ML-r2SCAN with hybrid band edges predicts that a-SiO1.45N0.36 on GaN (remark: a learned potential made the glass; this method failed a lab check) has an electron barrier of 3.6 eV.

ML-r2SCAN with hybrid band edges gives a-Hf0.7Ba0.3O1.7 on GaN (remark: a learned potential made the glass; this method failed a lab check) an electron barrier of 1.9 eV.

ML-r2SCAN with hybrid band edges gives a-Hf0.9La0.1O1.95 on 4H-SiC (remark: a learned potential made the glass; this method failed a lab check) an electron barrier of 0.8 eV.

ML-r2SCAN with hybrid band edges gives a-Ti0.6La0.4O1.54N0.17 on Si (remark: a learned potential made the glass; this method failed a lab check) an electron barrier of 0.8 eV.

ML-r2SCAN with hybrid band edges gives a-Sc0.9Ta0.1O1.6 on GaAs (remark: a learned potential made the glass; this method failed a lab check) an electron barrier of 1.9 eV.

ML-r2SCAN with hybrid band edges predicts that a-Y0.6Ho0.4O1.5 on GaN (remark: a learned potential made the glass; this method failed a lab check; 4f levels left out) has an electron barrier of 1.3 eV.

ML-r2SCAN with hybrid band edges gives a-Nb0.8Y0.2O2.3 on 4H-SiC (remark: a learned potential made the glass; this method failed a lab check) an electron barrier of -0.2 eV.

ML-r2SCAN with hybrid band edges gives a-Ga0.9Al0.1O1.09N0.27 on GaAs (remark: a learned potential made the glass; this method failed a lab check) an electron barrier of -0.1 eV.

ML-r2SCAN with hybrid band edges predicts that amorphous Ru0.7Mg0.3O1.35 on GaN (remark: a learned potential made the glass; this method failed a lab check) has an electron barrier of 0.5 eV.

ML-r2SCAN with hybrid band edges predicts that a-Al0.9Y0.1O1.5 on SiGe (remark: a learned potential made the glass; this method failed a lab check) has an electron barrier of 2.1 eV.

ML-r2SCAN with hybrid band edges gives a-Sc0.7Si0.3Se1.65 on Ge (remark: a learned potential made the glass; this method failed a lab check) an electron barrier of 1.8 eV.

ML-r2SCAN with hybrid band edges gives a-Sm0.9Ta0.1O1.6 on 1L MoSe2 (remark: a learned potential made the glass; this method failed a lab check; 4f levels left out) an electron barrier of 2.9 eV.

ML-r2SCAN with hybrid band edges gives amorphous Tm2O3 on Ge (remark: a learned potential made the glass; this method failed a lab check; 4f levels left out) an electron barrier of 2.6 eV.

ML-r2SCAN with hybrid band edges predicts that a-Al0.6Si0.4O1.24P0.31 on 1L MoS2 (remark: a learned potential made the glass; this method failed a lab check) has an electron barrier of 2.4 eV.

ML-r2SCAN with hybrid band edges gives amorphous Y0.7Si0.3O1.41N0.16 on GaN (remark: a learned potential made the glass; this method failed a lab check) an electron barrier of 2.1 eV.

ML-r2SCAN with hybrid band edges gives a-TiO2 on InSb (remark: a learned potential made the glass; this method failed a lab check) an electron barrier of 1.7 eV.